Estimated by a model fitted to DFT

NbSb$_{2}$ (001)/MoP (0001) junction / ML-predicted r2SCAN+rVV10 / ideal work of separation (W$_{sep}$): 3.96 J m-2
HoS (100)/TiW (100) [bcc (100)] junction / ML-predicted r2SCAN+rVV10 / ideal work of separation (W$_{sep}$): 2.15 J m-2
I4/mcm Mo5Si3(101) on P4/mmm CoPt(001) / ML-predicted r2SCAN+rVV10 / ideal work of separation (W$_{sep}$): 4.43 J m-2
Sc$_{2}$O$_{3}$ (110)–Y (0001) interface / ML-predicted r2SCAN+rVV10 (remark: this method failed a lab check: a work of adhesion's change between two substrates) / separation work: 1.68 J m-2
CoO (100)/Cu$_{2}$HgSiTe$_{4}$ (001) junction / ML-predicted r2SCAN+rVV10 / ideal work of separation (W$_{sep}$): 0.88 J m-2
FeAl$_{3}$Si$_{2}$ (100)/TiRu (100) junction / ML-predicted r2SCAN+rVV10 / ideal work of separation (W$_{sep}$): 5.08 J m-2
ThN (111)/Ni$_{3}$S$_{2}$ (21$\bar{3}$1) junction / ML-predicted r2SCAN+rVV10 / ideal work of separation (W$_{sep}$): 3.38 J m-2
YCuO$_{2}$ (11$\bar{2}$0)/SrN$_{6}$ (001) junction / ML-predicted r2SCAN+rVV10 / ideal work of separation (W$_{sep}$): 1.02 J m-2
SrTl (111)/TaB$_{2}$ (0001) junction / ML-predicted r2SCAN+rVV10 / ideal work of separation (W$_{sep}$): 2.47 J m-2
YZn (100)/MgB$_{2}$ (10$\bar{1}$0) junction / ML-predicted r2SCAN+rVV10 / ideal work of separation (W$_{sep}$): 4.61 J m-2
P6/mmm SrPd5(0001) on Fd-3m HfW2(111) / ML-predicted r2SCAN+rVV10 / ideal work of separation (W$_{sep}$): 5.78 J m-2
Cu$_{2}$WS$_{4}$ (001)/CaO (100) junction / ML-predicted r2SCAN+rVV10 / ideal work of separation (W$_{sep}$): 0.33 J m-2
ScNbO$_{4}$ (110)/ZrS$_{3}$ (001) junction / ML-predicted r2SCAN+rVV10 / ideal work of separation (W$_{sep}$): 0.38 J m-2
P63/mmc Tl(0001) on P63mc InN(0001)A / ML-predicted r2SCAN+rVV10 (remark: this method failed a lab check: work of separation) / ideal work of separation (W$_{sep}$): 1.12 J m-2
TeO$_{3}$ (01$\bar{1}$2)/Ba$_{2}$HfS$_{4}$ (001) junction / ML-predicted r2SCAN+rVV10 / ideal work of separation (W$_{sep}$): 1.91 J m-2
R-3m PdCoO2(0001) on I4/mmm Hf3Te2(001) / ML-predicted r2SCAN+rVV10 / ideal work of separation (W$_{sep}$): 2.19 J m-2
Im-3m Li(110) on Fm-3m Ni(100) / ML-predicted r2SCAN+rVV10 / ideal work of separation (W$_{sep}$): 2.51 J m-2
TiSe (10$\bar{1}$0)/LaPt$_{2}$ (100) junction / ML-predicted r2SCAN+rVV10 / ideal work of separation (W$_{sep}$): 1.69 J m-2
Pt$_{2}$Si (112)/Mo$_{3}$Al$_{2}$C (110) junction / ML-predicted r2SCAN+rVV10 / ideal work of separation (W$_{sep}$): 3.81 J m-2
R-3 BaSnF6(11-20) on Fd-3m Bi2Sn2O7(110) / ML-predicted r2SCAN+rVV10 / ideal work of separation (W$_{sep}$): 0.38 J m-2
CuScO$_{2}$ (10$\bar{1}$0)/SrZnO$_{2}$ (001) junction / ML-predicted r2SCAN+rVV10 / ideal work of separation (W$_{sep}$): 1.97 J m-2
Im-3m W(110) on Pm-3m SrTl(100) / ML-predicted r2SCAN+rVV10 / ideal work of separation (W$_{sep}$): 2.59 J m-2
P63/mmc Nb2AlC(10-10) on P63/mmc Tb(0001) / ML-predicted r2SCAN+rVV10 / ideal work of separation (W$_{sep}$): 2.83 J m-2
NbRu (110)/AuSn (10$\bar{1}$0) junction / ML-predicted r2SCAN+rVV10 / ideal work of separation (W$_{sep}$): 2.77 J m-2
YB$_{4}$ (001)/bcc W (100) junction / ML-predicted r2SCAN+rVV10 / ideal work of separation (W$_{sep}$): 5.98 J m-2
film of tetragonal MoSi₂(110) on cubic Rb₂PtCl₆(111) / ML-predicted r2SCAN+rVV10 (remark: this method failed a lab check: work of separation) / ideal work of separation (W$_{sep}$): 0.77 J m-2
Ca (110)/SrHCl (001) junction / ML-predicted r2SCAN+rVV10 (remark: this method failed a lab check: work of separation) / ideal work of separation (W$_{sep}$): 0.25 J m-2
Bi(0001) on LaInO3(001) (orthorhombic perovskite structure) / ML-predicted r2SCAN+rVV10 (remark: this method failed a lab check: a work of adhesion's change between two substrates) / separation work: 0.48 J m-2
Al-terminated V$_{2}$AlC (0001)–Hf (0001) interface / ML-predicted r2SCAN+rVV10 (remark: this method has passed no lab check, and failed one on pairs that react) / separation work: 3.57 J m-2
Cmcm InVO4(010) on I41/a BaWO4(101) / ML-predicted r2SCAN+rVV10 / ideal work of separation (W$_{sep}$): 0.46 J m-2
AgTaF$_{6}$ (001)/Bi$_{12}$GeO$_{20}$ (100) junction / ML-predicted r2SCAN+rVV10 / ideal work of separation (W$_{sep}$): 0.72 J m-2
ZrN (110)–Pt (111) interface / ML-predicted r2SCAN+rVV10 (remark: this method has passed no lab check, and failed one on pairs that react) / separation work: 3.96 J m-2